Task: estimate the ML-r²SCAN on a learned potential's paths result for V_{Al} migration in Al3NbO7 (No. 20) (ion charge: 3, path: the easiest).
Answer: migration barrier 1.70 eV

Task: estimate the ML-HSE06 on a learned potential's paths result for V_{Ba} migration in BaSrAl4O8 (No. 44) (ion charge: 2, path: the easiest).
Answer: migration barrier 2.09 eV

Q: What does ML-r²SCAN on a learned potential's paths give for iron diffusing interstitially in LaFeSi2 (No. 2) (path: the easiest)?
A: The migration barrier is 0.89 eV.

Task: estimate the ML-r²SCAN on a learned potential's paths result for V_{Ti} migration in Ti15FeGe5C6 (No. 139) (path: the easiest).
Answer: migration barrier 2.16 eV

Q: What does ML-r²SCAN on a learned potential's paths give for V_{P} migration in Sn7P8Pd7PbAu (No. 2) (path: the easiest)?
A: The migration barrier is 1.17 eV.

Q: What does ML-r²SCAN on a learned potential's paths give for Ag migration by the vacancy mechanism in AgCuCo (Pnma) (charge: 1, path: the easiest)?
A: The migration barrier is 0.40 eV.

Task: estimate the ML-HSE06 on a learned potential's paths result for Vac_{Li} migration in LiVGe2O6 (No. 15) (ion charge: 1, path: the easiest).
Answer: migration barrier 1.40 eV

Q: What does ML-HSE06 on a learned potential's paths give for V_{Be} migration in BeIn2SiO6 (No. 14) (ion charge: 2, path: the easiest)?
A: The migration barrier is 2.67 eV.

Q: What does ML-HSE06 on a learned potential's paths give for V_{Na} migration in Na2B2SeS3 (No. 5) (ion charge: 1, path: the easiest)?
A: The migration barrier is 0.23 eV.

Q: What does ML-HSE06 on a learned potential's paths give for hydrogen diffusing interstitially in H2CdSnS4 (No. 121) (ion charge: 1, path: the easiest)?
A: The migration barrier is 0.71 eV.

Task: estimate the ML-r²SCAN+rVV10 on a learned potential's paths result for V_{Ag} migration in C14H14AgBr5O3 (No. 13) (ion charge: 1, path: the easiest).
Answer: migration barrier 0.90 eV

Q: What does ML-HSE06 on a learned potential's paths give for barium diffusing interstitially in Ba2MnTe3 (No. 62) (ion charge: 1, path: the easiest)?
A: The migration barrier is 0.63 eV.

Q: What does ML-r²SCAN on a learned potential's paths give for V_{Ca} migration in triclinic CaGe2O5 (ion charge: 2, path: the easiest)?
A: The migration barrier is 3.32 eV.

Task: estimate the ML-HSE06 on a learned potential's paths result for O migration by the interstitial mechanism in SeO2 (P42/mnm) (path: the easiest).
Answer: migration barrier 0.59 eV

Q: What does ML-r²SCAN on a learned potential's paths give for Sb migration by the vacancy mechanism in Ti2MnSb (P63/mmc) (path: the easiest)?
A: The migration barrier is 1.39 eV.

Task: estimate the ML-HSE06 on a learned potential's paths result for V_{Mg} migration in MgCN2 (No. 166) (ion charge: 2, path: the easiest).
Answer: migration barrier 1.25 eV

Q: What does ML-r²SCAN+rVV10 on a learned potential's paths give for Ca migration by the interstitial mechanism in CaSc2HfS6 (R3) (charge: 2, path: the easiest)?
A: The migration barrier is 1.18 eV.

Q: What does ML-r²SCAN on a learned potential's paths give for yttrium diffusing interstitially in Y8GaSi4Ir3 (No. 38) (path: the easiest)?
A: The migration barrier is 0.80 eV.

Task: estimate the ML-r²SCAN on a learned potential's paths result for V_{Mg} migration in MgNiZn (No. 63) (path: the easiest).
Answer: migration barrier 0.70 eV

Task: estimate the ML-r²SCAN on a learned potential's paths result for V_{Sr} migration in SrCu2Ge2 (No. 139) (path: the easiest).
Answer: migration barrier 2.66 eV

Q: What does ML-HSE06 on a learned potential's paths give for Sr migration by the vacancy mechanism in Sr2LaSc2Cr3O11 (P1) (charge: 2, path: the easiest)?
A: The migration barrier is 3.41 eV.

Task: estimate the ML-HSE06 on a learned potential's paths result for rubidium diffusing interstitially in Rb3NbS4 (No. 217) (ion charge: 1, path: the easiest).
Answer: migration barrier 0.15 eV

Q: What does ML-HSE06 on a learned potential's paths give for yttrium diffusing interstitially in Y2Te3 (No. 70) (ion charge: 3, path: the easiest)?
A: The migration barrier is 2.00 eV.

Task: estimate the ML-r²SCAN+U on a learned potential's paths result for V_{O} migration in TiO2 (No. 62) (ion charge: -2, path: the easiest).
Answer: migration barrier 0.72 eV